Task: estimate the ML-HSE06 result for As vacancy in MgTlAs [Pmn21] (remark: further charges may be stable).
Answer: charge-state transition level (0/-) referenced to the VBM 0.54 eV

Q: What does ML-r2SCAN with HSE06 band edges give for an O-for-P substitution in triclinic PtSi3P2 [P1] (remark: further charges may be stable)?
A: The charge-state transition level (0/-) referenced to the VBM is 0.84 eV.

Task: estimate the ML-DD-RSH-CAM result for a C-for-O substitution in rhombohedral CaSc2SiO6 [R3] (remark: further charges may be stable).
Answer: charge-state transition level (0/-) referenced to the VBM 4.28 eV

Task: estimate the ML-r2SCAN+rVV10 with HSE06 band edges result for a Te-on-Sb antisite defect in triclinic YSb3Te4S5 [P-1] (remark: further charges may be stable).
Answer: charge-state transition level (0/-) referenced to the VBM 0.69 eV

Q: What does ML-DD-RSH-CAM give for interstitial N in hexagonal aluminum nitride (AlN) [P6_3mc] (remark: further charges may be stable)?
A: The charge-state transition level (0/-) referenced to the VBM is 3.62 eV.

Task: estimate the ML-r2SCAN+rVV10 with HSE06 band edges result for an Al-for-Cu substitution in orthorhombic copper(I) dicyanamide (CuC2N3) [Cmcm] (remark: further charges may be stable).
Answer: charge-state transition level (0/-) referenced to the VBM 3.05 eV

Q: What does ML-HSE06 give for a C-for-P substitution in monoclinic FePTe [P2_1/c] (remark: further charges may be stable)?
A: The charge-state transition level (0/-) referenced to the VBM is 0.64 eV.

Task: estimate the ML-HSE06 result for In vacancy in InAlF6 [R-3] (remark: further charges may be stable).
Answer: charge-state transition level (0/-) referenced to the VBM 2.75 eV

Q: What does ML-HSE06 give for a Mg-for-Er substitution in orthorhombic ErCuS2 [Pnma] (remark: further charges may be stable; 4f levels left out)?
A: The charge-state transition level (0/-) referenced to the VBM is 0.08 eV.

Q: What does ML-HSE06 give for a Sn-for-Ga substitution in triclinic GaAl3O6 [P-1] (remark: further charges may be stable)?
A: The charge-state transition level (0/-) referenced to the VBM is 4.96 eV.

Q: What does ML-HSE06 give for a N-on-Zn antisite defect in wurtzite-derived Zn3WN4 (remark: further charges may be stable)?
A: The charge-state transition level (0/-) referenced to the VBM is 1.72 eV.

Task: estimate the ML-r2SCAN with HSE06 band edges result for a Ga-for-Ge substitution in orthorhombic Ba2Ge [Pnma] (remark: further charges may be stable).
Answer: charge-state transition level (0/-) referenced to the VBM 0.28 eV

Q: What does ML-HSE06 give for a Se-on-N antisite defect in monoclinic Ba(SeCN)2 [C2/c] (remark: further charges may be stable)?
A: The charge-state transition level (0/-) referenced to the VBM is 2.56 eV.

Task: estimate the ML-r2SCAN with HSE06 band edges result for Y on Au's site in CaY3Ta2AuO12 [R-3] (remark: further charges may be stable).
Answer: charge-state transition level (0/-) referenced to the VBM 2.54 eV

Task: estimate the ML-r2SCAN with HSE06 band edges result for S on Mg's site in Dy2MgS4 [Pnma] (remark: further charges may be stable; 4f levels left out).
Answer: charge-state transition level (0/-) referenced to the VBM 1.57 eV

Task: estimate the ML-r2SCAN with HSE06 band edges result for an Ir-for-Ga substitution in monoclinic Ba5Ga6O14 [P2_1/c] (remark: further charges may be stable).
Answer: charge-state transition level (0/-) referenced to the VBM 3.66 eV